crystal & symmetry & functional & remark & estimated energy gap [eV] \\
\hline
MnBr$_2$·4H$_2$O & P2$_1$/c, No. 14 & ML-r2SCAN+U+rVV10 & - & 4.08 \\
SiAs2S5 & P-1 & ML-r2SCAN+rVV10 & - & 2.11 \\
Pr-Ni-Bi compound PrNiBi & F$\bar{4}$3m, No. 216 & ML-r2SCAN+rVV10 & 4f levels left out & 0.37 \\
Sr-Zn-Al compound Sr$_5$Zn$_4$Al & P$\bar{3}$, No. 147 & ML-r2SCAN & - & 0.00 \\
LaPt5Si3 & P63/mcm & ML-r2SCAN & - & 0.00 \\
SrRhCuSi2 & I-4m2 & ML-r2SCAN & - & 0.00 \\
NiTi$_2$(PO$_4$)$_2$ & P$\bar{1}$, No. 2 & ML-r2SCAN+U & - & 1.17 \\
strontium yttrium nickel selenide (SrYNiSe$_3$) & C2/m, No. 12 & ML-r2SCAN+rVV10 & - & 0.09 \\
Ba8Pd7PtAu28 & Imm2 & ML-r2SCAN & - & 0.00 \\
Be$_3$In$_2$Si$_6$O$_{18}$ & P6/mcc, No. 192 & ML-r2SCAN & - & 4.69 \\
magnesium palladium copper hydride (Mg$_3$Pd$_2$CuH$_9$) & R$\bar{3}$m, No. 166 & ML-r2SCAN & - & 0.00 \\
Al$_4$Si$_9$Sn$_2$ & P$\bar{3}$m1, No. 164 & ML-r2SCAN & - & 0.04 \\
Sr$_6$YGa(BO$_3$)$_6$ & R$\bar{3}$, No. 148 & ML-r2SCAN & - & 5.49 \\
Tl2TiCl4F2 & C2/m & ML-r2SCAN+rVV10 & - & 2.22 \\
Ag-Bi compound AgBi$_2$ & P6$_3$/mmc, No. 194 & ML-r2SCAN+rVV10 & - & 0.00 \\
Rb$_6$Os$_3$S$_{10}$O$_5$ & P$\bar{1}$, No. 2 & ML-r2SCANh & - & 2.41 \\
barium rhodium zinc silicide (Ba$_2$RhZn$_4$Si$_3$) & P$\bar{4}$m2, No. 115 & ML-r2SCAN & - & 0.00 \\
tantalum gold carbide (Ta$_5$Au$_6$C$_4$) & P$\bar{3}$m1, No. 164 & ML-r2SCAN & - & 0.00 \\
Hg$_4$Se$_3$S & C2/m, No. 12 & ML-r2SCAN+rVV10 & - & 0.23 \\
Cu4Pb4SO7 & P-1 & ML-r2SCAN+U & - & 1.38 \\
ytterbium magnesium germanide (YbMgGe) & Pnma, No. 62 & ML-r2SCAN & - & 0.00 \\
ZrTa2TiFeCoRu2 & P4/nmm & ML-r2SCAN & - & 0.00 \\
rubidium aluminum sulfide (Rb$_4$Al$_2$S$_5$) & Pna2$_1$, No. 33 & ML-r2SCAN+rVV10 & - & 3.57 \\
AsOF & P2$_1$/c, No. 14 & ML-r2SCAN+rVV10 & - & 4.42 \\
rubidium neptunium plutonium telluride (Rb$_2$NpPuTe$_4$) & P2/m, No. 10 & ML-r2SCAN+rVV10 & - & 0.48 \\
sodium gold sulfide (NaAuS$_2$) & P2$_1$2$_1$2, No. 18 & ML-r2SCAN & - & 1.24 \\
palladium cobalt silicide (PdCo$_2$Si) & Fm$\bar{3}$m, No. 225 & ML-r2SCAN & - & 0.00 \\
magnesium gallium aluminum oxide (MgGaAlO$_4$) & P4$_1$22, No. 91 & ML-r2SCAN & - & 4.75 \\
CaW$_3$N$_2$O$_7$ & P2$_1$, No. 4 & ML-r2SCAN & - & 2.07 \\
silver niobium sulfide (Ag$_5$NbS$_5$) & Cc, No. 9 & ML-r2SCAN & - & 1.15 \\
Sc$_4$AgSnRuRh$_2$ & I4/mcm, No. 140 & ML-r2SCAN & - & 0.00 \\
zirconium tantalum nitride (Zr$_2$TaN$_3$) & P6$_3$/mmc, No. 194 & ML-r2SCAN & - & 0.00 \\